These calculated values have been blurred a little, so none is exact

HfSiO4 (I41/amd), La on Hf's site / approximate HSE06 / (0/+1) thermodynamic transition level below the conduction band edge: 6.89 eV
HfZrO4 (Pc), Ta on Hf's site next to Y on Zr's site, an ordered alloy / approximate HSE06 (remark: some electrons of Ta_Hf–Y_Zr(-4) may be the host's own; some electrons of Ta_Hf–Y_Zr(-5) may be the host's own; Ta_Hf–Y_Zr(-5) may not be converged) / (-5/-4) thermodynamic transition level above the valence band edge: 5.6 eV
tetragonal ZrO2 (P42/nmc), Cl_i diffusion, charge state +1 / approximate r2SCAN (remark: r2SCAN's barrier changed by -1.27 eV from the smaller supercell to the larger, so it may not be converged in the cell's size; With this defect the whole of the smaller supercell can distort from the tetragonal structure, and fall in r2SCAN by 1.2 eV) / 2D migration barrier in the (0 0 1) plane: 0.85 eV
monoclinic HfO2 (P21/c), Si on Hf's site next to interstitial Li / approximate HSE06 / binding energy E_b for (Si_Hf-Li_i)⁺¹ from Si_Hf⁰ + Li_i⁺¹ (> 0 is attractive): 1.2 eV
beta-Ga2O3, zinc-zinc pair (Zn_Ga–Zn_Ga) / approximate HSE06 (remark: the host may rearrange around Zn_Ga–Zn_Ga(+1)) / binding energy E_b for (Zn_Ga-Zn_Ga)⁺¹ from Zn_Ga⁰ + Zn_Ga⁺¹ (> 0 is attractive): 1.3 eV
wurtzite AlN (P63mc), Sc on Al's site next to Y on Al's site / approximate HSE06 / binding energy E_b for (Sc_Al-Y_Al)⁺¹ from Sc_Al⁰ + Y_Al⁺¹ (> 0 is attractive): -0.35 eV
hexagonal GaN, indium-cadmium pair (In_Ga–Cd_Ga) / approximate HSE06 / binding energy E_b for (Cd_Ga-In_Ga)⁻¹ from Cd_Ga⁻¹ + In_Ga⁰ (> 0 is attractive): -0.02 eV
α-quartz SiO2 (P3221), nitrogen-germanium pair (N_O–Ge_Si) / approximate HSE06 / binding energy E_b for (Ge_Si-N_O)⁺¹ from Ge_Si⁰ + N_O⁺¹ (> 0 is attractive): 0.55 eV